Surrogate-model predictions

{"formula": "Pm-3m RuAl(100) on I-42d SiO2(101)", "xc": "surrogate r²SCAN+rVV10", "remark": "this method failed a lab check: work of separation", "work of separation (WoS) [J/m2]": 2.53}
{"formula": "Ga(010) on Al-ended V2AlC(0001) (211 MAX structure)", "xc": "surrogate r²SCAN+rVV10", "remark": "this method has passed no lab check, and failed one on pairs that react", "interfacial cleavage energy [J/m2]": 2.07}
{"formula": "Cmcm ScGe2(021) on Im-3m Nb(100)", "xc": "surrogate r²SCAN+rVV10", "work of separation (WoS) [J/m2]": 3.76}
{"formula": "Ti(0001) on Si-ended V3Si(111) (A15 structure)", "xc": "surrogate r²SCAN+rVV10", "remark": "this method has passed no lab check, and failed one on pairs that react", "interfacial cleavage energy [J/m2]": 4.35}
{"formula": "Pm-3m NiAl(110) on Fm-3m Co2MnSi(110)", "xc": "surrogate r²SCAN+rVV10", "work of separation (WoS) [J/m2]": 4.29}
{"formula": "Cmcm TiSi2 (010) grown on Fm-3m Mg2Sn (111)", "xc": "surrogate r²SCAN+rVV10", "remark": "this method failed a lab check: work of separation", "work of separation (WoS) [J/m2]": 1.51}
{"formula": "P6_3mc CdBr2 (0001) [4H polytype] grown on P-31m PbSb2O6 (11-20)", "xc": "surrogate r²SCAN+rVV10", "work of separation (WoS) [J/m2]": 0.22}
{"formula": "P6_222 NbGe2 (10-11) grown on R-3c NaNO3 (10-14)", "xc": "surrogate r²SCAN+rVV10", "remark": "this method failed a lab check: work of separation", "work of separation (WoS) [J/m2]": 0.64}
{"formula": "P63/mmc Ti2AlC(0001) on P63/mcm Sc5Ge3(0001)", "xc": "surrogate r²SCAN+rVV10", "work of separation (WoS) [J/m2]": 3.45}
{"formula": "R-3m CaGa2As2(10-14) on R-3m RbTmO2(10-14)", "xc": "surrogate r²SCAN+rVV10", "work of separation (WoS) [J/m2]": 0.85}
{"formula": "I4_1/amd Sn (100) grown on P6_3/mmc CuAlO2 (11-20)", "xc": "surrogate r²SCAN+rVV10", "remark": "this method failed a lab check: work of separation", "work of separation (WoS) [J/m2]": 0.63}
{"formula": "Fm-3m ZrN(100) on F-43m CdTe(110)", "xc": "surrogate r²SCAN+rVV10", "remark": "this method failed a lab check: work of separation", "work of separation (WoS) [J/m2]": 0.85}
{"formula": "Fm-3m SrF2(110) on I4/mcm TlInSe2(211)", "xc": "surrogate r²SCAN+rVV10", "work of separation (WoS) [J/m2]": 0.41}
{"formula": "Pm-3m HoTl (111) grown on I4/mmm NbPd3 (001)", "xc": "surrogate r²SCAN+rVV10", "work of separation (WoS) [J/m2]": 3.3}
{"formula": "Pm-3m Ti3AlC (100) grown on P4/mmm Sr2Nb5O9 (001)", "xc": "surrogate r²SCAN+rVV10", "work of separation (WoS) [J/m2]": 3.53}
{"formula": "Pm-3m VTc (111) grown on Fm-3m LaN (100)", "xc": "surrogate r²SCAN+rVV10", "remark": "this method failed a lab check: work of separation", "work of separation (WoS) [J/m2]": 2.77}